# ML estimates (not simulated directly)

lutetium molybdenum germanide LuMoGe [No. 129], (001) surface | ML-r2SCAN | work function φ: 2.68 eV
(100)-oriented ordered Zn<sub>0.5</sub>Hg<sub>0.5</sub>Te surface [No. 122] | ML-r2SCAN+rVV10 | specific surface energy: 0.37 J m-2
HfTh<sub>3</sub>Si<sub>4</sub>Se<sub>3</sub>S [No. 1] | ML-r2SCAN+rVV10 | shear modulus G: 59 GPa
NaNb0.75Sb0.25O3/CaHf0.25Sn0.75O3 on Ba0.5Sr0.5TiO3(001) | an ML model of a dielectric-dependent hybrid + spin-orbit coupling (remark: this method failed a lab check) | conduction-band offset (CaHf<sub>0.25</sub>Sn<sub>0.75</sub>O<sub>3</sub> minus NaNb<sub>0.75</sub>Sb<sub>0.25</sub>O<sub>3</sub>): 1.67 eV
Ba<sub>8</sub>Sr<sub>12</sub>In<sub>3</sub>Sn<sub>2</sub>Ge<sub>5</sub> [No. 35] | ML-PBEsol | electrical resistivity at 300 K: 182 uOhm cm
BaMg2Rh [R-3m] | ML-r2SCAN | plasma energy: 3.52 eV
copper magnesium oxide Cu<sub>2</sub>MgO<sub>4</sub> [No. 88], substitutional Cl on the O site | ML-HSE06 (remark: further charges may be stable) | transition level ε(+1/0) measured from the VBM: 1.67 eV
crystalline ScTa/amorphous HfSiO<sub>4</sub> interface, with 2 O/nm² at the interface | ML-r2SCAN (remark: a learned potential made the glass) | unrelaxed work of separation: 3.13 J m-2
barium phosphide Ba<sub>5</sub>P<sub>9</sub> [No. 43] | ML-r2SCAN | bulk elastic modulus: 39.4 GPa
ErPt<sub>3</sub>/GaP(110) Schottky junction | ML-r2SCAN | interface energy per unit area: 0.40 J m-2
SrSc<sub>2</sub>Ge<sub>3</sub>O<sub>10</sub> [No. 11], vacant Sr site | ML-HSE06 (remark: further charges may be stable) | transition level ε(+1/0) measured from the VBM: 0.97 eV
ordered In<sub>0.25</sub>Al<sub>0.75</sub>Te [No. 186], vacant Al site, in the growth that favours it most | ML-r2SCAN+rVV10 with HSE06 band edges (remark: further charges may be stable) | formation energy with the Fermi level at midgap: 1.24 eV
lead magnesium sulfide Pb<sub>4</sub>MgS<sub>5</sub> [No. 139], (112) surface | ML-r2SCAN | valence band maximum below the vacuum level: 4.66 eV
NbIr/4H-SiC(000-1) Schottky junction | ML-r2SCAN | interface energy per unit area: 1.21 J m-2
zinc cobalt molybdenum fluoride ZnCoMoF<sub>8</sub> [No. 14] | ML-r2SCAN+U | hole effective mass m<sub>p</sub>*: 19.6 mₑ
indium selenide In<sub>2</sub>Se<sub>3</sub> [No. 186], (20-23) surface | ML-RPBE | energy of hydrogen adsorption with the revised Perdew–Burke–Ernzerhof (RPBE) functional: 0.32 eV